Machine-learning estimates, not calculations

Q: What does estimated HSE give for the Cr interstitial paired with the H interstitial in wurtzite gallium mononitride?
A: The binding energy (positive if they attract) (Cr_i(+1) + H_i(-1) → Cr_i–H_i(0)) is 1.55 eV.

Task: estimate the ML-predicted HSE result for a vacancy on the O sublattice paired with the vanadium interstitial in anatase titanium(IV) oxide in I4$_{1}$/amd, no. 141.
Answer: binding energy (positive if they attract) (Fermi level at the host's own trapped hole's level) -0.3 eV

Q: What does estimated HSE give for B on C's site next to Sn on Si's site in 4H-SiC in P63mc?
A: The binding energy (positive if they attract) (B_C(0) + Sn_Si(0) → B_C–Sn_Si(0)) is 0.44 eV.

Q: What does surrogate HSE give for W on La's site next to Zr on La's site in hexagonal La2O3 in P-3m1?
A: The binding energy (positive if they attract) (W_La(-1) + Zr_La(+1) → W_La–Zr_La(0)) is 0.48 eV.

Task: estimate the ML-predicted HSE result for a S-on-O substitution paired with the Cl interstitial in β-gallium sesquioxide (remark: shallow levels aren't counted).
Answer: transition level above valence band (+5/+3) 0.86 eV

Task: estimate the ML-estimated HSE result for the Lu–vacancy pair moving on the Zn sublattice in zinc-blende ZnTe (-1 charge state).
Answer: migration barrier 1.47 eV

Q: What does estimated HSE give for B on Zn's site next to Sr on In's site in InGaZnO4 in P2/m (an ordered alloy)?
A: The binding energy (positive if they attract) (B_Zn(+1) + Sr_In(0) → B_Zn–Sr_In(+1)) is 0.58 eV.

Q: What does ML-estimated HSE give for La on Zr's site next to interstitial Cu in monoclinic ZrO2 in P21/c (remark: shallow levels aren't counted)?
A: The transition level above valence band (+2/+1) is 0.74 eV.